Calculated results with some random noise added

With approximate HSE06, we obtain for the Sr_Hf-Ta_Hf pair in Hf0.5Zr0.5O2 in hafnia's polar orthorhombic form, with Hf and Zr in alternate (001) planes (remark: the host may rearrange around Sr_Hf–Ta_Hf(+2); the host may rearrange around Sr_Hf(+1)) a binding energy (positive if they attract) (Sr_Hf(+1) + Ta_Hf(+1) → Sr_Hf–Ta_Hf(+2)) of 0.26 eV. With approximate HSE06, we obtain for Nb at a site normally held by Hf adjacent to the S_O substitutional defect in monoclinic HfO2 (remark: a level of Nb_Hf–S_O may be missing) a defect-pair binding energy for Nb_Hf(+1) + S_O(+2) → Nb_Hf–S_O(+3) of -0.05 eV. Calculations on Ga occupying one Al site next to an extra H atom between lattice sites in theta-Al2O3 (C2/m) with approximate HSE06 yield a binding energy associated with Ga_Al(0) + H_i(-1) → Ga_Al–H_i(-1) of 0.28 eV. With approximate HSE06, we obtain for a complex of chlorine replacing an oxygen atom and sulfur on the oxygen site in β-Ga2O3 a binding energy of the neutral pair of -0.06 eV. Calculations on a pair made of a vanadium dopant on a Si site and a C-site vacancy in 4H-SiC with approximate DFT-HSE06 yield an E_bind (> 0 is attractive) for EF at the CBM of 2.43 eV. Calculations on Al on Ga's site next to Ge on Ga's site in hexagonal GaN with approximate HSE06 yield a binding energy evaluated at mid-gap of 0.09 eV. Calculations on a H_i interstitial beside a Zr atom occupying a La site in A-type La2O3 with approximate HSE06 yield a pair binding energy (Zr_La(+1) + H_i(+1) → Zr_La–H_i(+2)) of 0.7 eV. With approximate HSE06, we obtain for the F_i-F_i pair in baddeleyite (ZrO2) (remark: the host may rearrange around F_i–F_i(0); the host may rearrange around F_i(0); F_i can rearrange into a lower defect) a neutral binding energy of 1.49 eV. With approximate HSE06, we obtain for the Au_Si substitutional defect immediately neighbouring an interstitial Li atom in silicon a complex binding energy with E_F at mid-gap of 1.16 eV. With approximate HSE06, we obtain for substitutional P on the Si sublattice paired with a vacant Hf site in hafnon, HfSiO4 (remark: the host may rearrange around P_Si–v_Hf(+1); P_Si–v_Hf can rearrange into a lower defect) a binding energy of the complex formed via P_Si(+1) + v_Hf(0) → P_Si–v_Hf(+1) of 0.65 eV. With approximate HSE06, we obtain for the first-neighbour pair formed by Mg at a site normally held by Ga and N occupying one As site in zinc-blende GaAs (F-43m) a charge-neutral pair binding energy of 1.07 eV. With approximate HSE06, we obtain for a complex of a Hf atom occupying an Al site and Ti at an Al site in wurtzite AlN (P63mc) a binding energy evaluated at the valence band's top of -0.4 eV. Calculations on substitutional Al on the Ti sublattice paired with a Mg atom occupying a Ti site in anatase TiO2 (I41/amd) with approximate HSE06 yield a binding energy of the pair in charge state -3 of 0.15 eV. Calculations on the C-on-O substitution and substitutional F on the O site side by side in α-quartz SiO2 with approximate HSE06 (remark: C_O–F_O(-1) has rearranged away from the named sites) yield an energy lowering upon pairing, C_O(0) + F_O(-1) → C_O–F_O(-1) of 4.91 eV. Calculations on a vacancy left by a missing Mg atom immediately neighbouring the Ga-on-Mg substitution in MgO (Fm-3m) with approximate HSE06 yield a pair binding energy (Ga_Mg(-1) + v_Mg(-2) → Ga_Mg–v_Mg(-3)) of -0.52 eV. With approximate HSE06, we obtain for substitutional C on the Si site adjacent to C occupying one Si site in β-Si3N4 a binding energy when E_F lies at the valence band's top of -0.09 eV. With approximate HSE06, we obtain for a complex of C at a site normally held by Ge and In at a site normally held by Ge at nearest-neighbour separation in germanium a binding energy (positive if they attract) (Fermi level at the conduction band's bottom) of 0.71 eV. With approximate HSE06, we obtain for B in place of one C atom paired with a C interstitial in diamond a complex binding energy, B_C(-1) + C_i(+1) + h⁺ → B_C–C_i(+1) of 3.02 eV.